Predictions of a model fitted to DFT for known or invented materials (not calculations)

With ML-r²SCAN with HSE06 band edges, we obtain for an AuPb3/O-terminated diamond(001) Schottky contact (remark: this method failed a lab check) a Schottky barrier Φn of 3.03 eV.
With ML-r2SCAN meta-GGA, we obtain for the (11-20) surface plane of Ag2 Ba1 Mg1 N2 O8 in P-3 a surface energy σ of 0.47 J m⁻².
Calculations on Mg1 Ni1 O8 S2 in P2_1/c with ML-r²SCAN and HSE06 yield an ε∞ of 2.66.
Calculations on ordered MgSe0.0625S0.9375 in P2/c with ML-r²SCAN+rVV10, averaged at 300 K yield an average effective mass of holes of 1.10 m0.
With ML-r2SCAN meta-GGA, we obtain for Na3Li3Fe4O8 (sodium lithium iron oxide) in Pnma a hole effective mass of 15.5 m0.
With ML-r2SCAN meta-GGA, we obtain for Cd3BeSe4 (cadmium beryllium selenide) in I-42m an ε(0) of 9.9.
Calculations on CaTa2(WO4)2·2H2O in C2/m with ML-r²SCAN+U yield a hole effective mass of 2.94 m0.
With ML-r2SCAN meta-GGA, we obtain for a Fe2As/4H-SiC(000-1) Schottky contact an energy per unit interface area of 2.45 J m⁻².
Calculations on intermetallic SrPd4Ga2 in P4_2/mnm with ML-r2SCAN meta-GGA yield an ωp of 4.50 eV.
Calculations on the interface of β-Al0.75In0.25GaO3 with β-(In0.25Ga0.75)2O3, pseudomorphic on β-Al1.25In0.25Ga0.5O3(010) with an ML model of a dielectric-dependent hybrid + spin-orbit coupling (remark: this method failed a lab check) yield a conduction band step from the first layer to the second layer of -1.04 eV.
Calculations on Gd3MoO7 in P212121 (at 300 K) with ML-r²SCAN+U yield a κL (isotopically pure) of 2.10 W m-1 K-1.
With an ML model of a learned potential, we obtain for amorphous gallium-silicon-antimony-selenium (18 at.% Ga, 19 at.% Si, 9 at.% Sb and 54 at.% Se) a mass density of 4.14 g/cm^3.
With ML-r2SCAN meta-GGA, we obtain for NiVTe2 (nickel vanadium telluride) in P2_1/c an enthalpy of formation of -0.40 eV atom⁻¹.
Calculations on a dilute W solute in Al in P63/mmc with ML-r2SCAN meta-GGA yield a solution energy relative to the elemental solute of 0.09 eV.
Calculations on the Bi(0001)–Sr-terminated SrHfO3(101) (orthorhombic perovskite structure) interface with ML-r²SCAN+rVV10 (remark: this method failed a lab check) yield an interfacial work of separation of 0.38 J m⁻².
With ML-r2SCAN meta-GGA, we obtain for Ag1 As1 O1 S1 in P2_1 a conduction-band effective mass of 0.91 m0.